Estimates, from a fitted model

# ML-estimated lattice constant a [Å]; ML-estimated formation enthalpy [eV/at.]
Ni2As0.15Sb0.85Te2 (space group P63/mmc): 3.90 -0.27
Ga3 Nd1 O8 Pb2 (space group Pn-3m): 9.2 -2.16
Ni23 Zr6 (space group Fm-3m): 6.6 -0.44
LiHoGeS4 (space group R-3): 8.9 -1.40
B1 Ba3 P3 (space group P4/mmm): 7.1 -1.00
Al1 O1 (space group P63/mmc): 3.71 -2.83
Ba3 Na1 O6 W1 (space group R-3c): 9.7 -2.76
B2 La1 (space group I41/amd): 3.57 -0.55
I5 In1 Pb2 (space group I4/mcm): 9.1 -0.59
AgBr0.92Cl0.08 (space group Fm-3m): 6.6 -0.52
Fe1 Mg4 Te5 (space group P3m1): 6.05 -0.86
NdGaCo3.9Fe0.1 (space group P6/mmm): 5.22 -0.27
Ca0.76Y0.24F2.15 (space group Fm-3m): 6.11 -4.30
Ag3 C6 Cs1 K2 N6 (space group P-31m): 7.7 0.03
Br6 Cs2 In1 Tl1 (space group Fm-3m): 11.4 -1.45
Bi2 Te8 Zn5 (space group F-43m): 7.4 -0.41
Hg3 N1 Pd1 (space group Pm-3m): 5.35 0.13
Cu0.14Ag0.86I (space group F-43m): 7.4 -0.33
Mo0.1Cr0.9B2 (space group P6/mmm): 3.03 -0.40
S8 Sn1 V6 (space group R-3): 8.7 -1.06
Cu1 Dy1 P1 Ru1 (space group P4/nmm): 5.58 -0.83
Ag3 Ge20 Yb4 (space group Pm-3n): 8.3 -0.26
Mo0.76Re0.24 (space group Im-3m): 4.08 -0.01
Cr1 S6 Te1 Yb1 (space group P-31c): 5.88 -0.83
Ir2 Pb1 Sc1 (space group Fm-3m): 6.4 -0.53
H2 Lu2 Ni3 Se5 (space group I4/mmm): 4.29 -0.88
B2 Ir2 Pd1 (space group I4/mmm): 3.66 -0.25
Be1 Sb2 Si1 (space group I-42d): 5.84 -0.01
Ba1 F7 Mn2 Na1 (space group Fd-3m): 7.8 -3.30
Hf5 W4 (space group P-3m1): 5.16 -0.09
Pd1 Sr1 Te1 (space group I4/mmm): 5.02 -1.26
K2TeS4 (space group P-3m1): 7.8 -0.72